Machine-learning estimates, not calculations

{"compound": "cubic SnF3(100)/tetragonal Cu2CdSiTe4(001) interface", "method": "ML-r2SCAN+rVV10", "W_sep [J/m²]": 0.41}
{"compound": "I4/mmm In(001) on Fm-3m Rh2P(110)", "method": "ML-r2SCAN+rVV10", "W_sep [J/m²]": 2.56}
{"compound": "tetragonal BaMoO4(112)/rhombohedral CdCN2(11-20) interface", "method": "ML-r2SCAN+rVV10", "W_sep [J/m²]": 0.74}
{"compound": "cubic ZrRu(110)/cubic LaS(100) interface", "method": "ML-r2SCAN+rVV10", "W_sep [J/m²]": 1.78}
{"compound": "hexagonal Y5Si3(10-10)/cubic Cu(110) interface", "method": "ML-r2SCAN+rVV10", "W_sep [J/m²]": 3.09}
{"compound": "Fm-3m LaTe(100) on Pm-3m AuZn(100)", "method": "ML-r2SCAN+rVV10", "W_sep [J/m²]": 1.86}
{"compound": "rhombohedral Bi2Se3(0001)/tetragonal CuBSe2(110) interface", "method": "ML-r2SCAN+rVV10", "W_sep [J/m²]": 0.25}
{"compound": "TiSi2(021) (Cmcm)/cubic TiIr3(110) interface", "method": "ML-r2SCAN+rVV10", "W_sep [J/m²]": 5.4}